# ML estimates for real and hypothetical materials

We ran ML-r²SCAN+rVV10 on NaCl(110) on Ca2Si(011) (remark: this method failed a lab check) and found that its work of separation is 0.71 J/m².
We ran an ML model of a dielectric-dependent hybrid+SOC on SrTiO3/Sr0.5Ca0.5Sn0.5Ti0.5O3 on SrTiO3(001) (remark: this method failed a lab check) and found that its hole barrier from the first layer into the second is 0.74 eV.
When Ta7PS13 (space group P63) is calculated with ML-r²SCAN, the plasma frequency is 1.58 eV.
We ran ML-r²SCAN+rVV10 on a single manganese impurity atom in antimony (space group R-3m) and found that its heat of solution from its element is 0.63 eV.
When CdSn6Ge2Pb3Se12 (space group Pnn2) is calculated with ML-HSE06, the estimated band gap is 0.76 eV.
We ran an ML model of a dielectric-dependent hybrid+SOC on KNbO3/KTa0.25Nb0.75O3 on LaLu0.75Y0.25O3(001) (remark: this method failed a lab check) and found that its hole barrier from the first layer into the second is 0.10 eV.
When a (210)-oriented surface of Pb2BaWO6 (space group Fm-3m) (from the bulk band edges) is calculated with ML-HSE06, the ionization energy is 5.79 eV.
We ran ML-r²SCAN on a dilute Sb solute in Hf (space group P6/mmm) and found that its heat of solution from its element is -0.82 eV.